Surrogate-model predictions

ML-predicted HSE06 run on h-BN, Ga on the B sublattice adjacent to a single I atom replacing N finished: complex binding energy, Ga_B(0) + I_N(0) → Ga_B–I_N(0) = 1.95 eV
surrogate HSE06 run on rutile TiO2, Zn on Ti's site next to a vacancy of O (remark: shallow levels aren't counted) finished: ε(0/-1) above the valence band maximum = 3.19 eV
ML-estimated r2SCAN run on CdTe (F-43m), 0 state of Cd-site Si with an adjacent Cd vacancy, zinc-blende finished: migration barrier = 1.91 eV
estimated HSE06 run on monoclinic HfO2, substitutional Sc on the Hf sublattice beside substitutional Cu on the Hf sublattice (remark: shallow levels aren't counted) finished: transition level below conduction band (-3/-4) = 2.27 eV
estimated r2SCAN run on wurtzite AlN, Se on N moving with a neighbouring V_N in the +2 charge state finished: diffusion barrier = 4.8 eV
ML-predicted HSE06 run on hexagonal La2O3, Hf-on-La substitution with Ga at a site normally held by La as its nearest neighbour (remark: shallow levels aren't counted) finished: ε(+1/-1) referenced to the valence band edge = 4.29 eV
estimated HSE06 run on crystalline InGaZnO4, with Ga and Zn ordered in rows, Re on Zn's site next to Y on Zn's site (remark: shallow levels aren't counted) finished: location of ε(+3/+2) above the valence band edge = 2.29 eV
ML-predicted HSE06 run on β-Ga2O3, Li at an interstitial site and H at an interstitial site side by side finished: binding energy for H_i(+1) + Li_i(+1) → H_i–Li_i(+2) = -0.23 eV
surrogate HSE06 run on rutile GeO2, As on Ge's site next to P on O's site finished: fixed-charge binding energy for As_Ge(+1) + P_O(0) → As_Ge–P_O(+1) = 0.54 eV
estimated r2SCAN run on rock-salt MgO, O-site Cl with an adjacent O vacancy with charge +1 finished: kinetic barrier to long-range diffusion = 4.78 eV
estimated HSE06 run on 4H-SiC, Br on the C sublattice in the first coordination shell of a single Cu interstitial finished: defect-pair binding energy for Br_C(+3) + Cu_i(+1) → Br_C–Cu_i(+4) = -1.12 eV
ML-HSE06 run on HfZrO4 (Pc), N on O's site next to P on Hf's site, an ordered alloy finished: complex binding energy for total charge 0 = 1.03 eV
surrogate HSE06 run on alpha-quartz silica, complex of an interstitial vanadium atom and a N-on-O substitution (remark: shallow levels aren't counted) finished: trap level Et − Ev (−/0) = 7.03 eV
surrogate r2SCAN run on BeO (P63mc), interstitial Ru diffusion, wurtzite, charge +2 finished: migration barrier = 2.2 eV
estimated HSE06 run on rhombohedral LaAlO3, C replacing a La atom paired with a F interstitial finished: energy gain upon C_La(-1) + F_i(-1) → C_La–F_i(-2) = 1.01 eV
ML-HSE06 run on bixbyite Sc2O3, substitutional calcium on the scandium sublattice paired with cadmium replacing a scandium atom (remark: shallow levels aren't counted) finished: +1/0 transition level relative to the CBM (downward) = 5.17 eV